Output of a DFT surrogate for real and hypothetical materials (not first-principles results)

Formula	Functional	Grain boundary segregation free energy [eV]
C in Al at 500 K	ML-DFT-r2SCAN	-0.5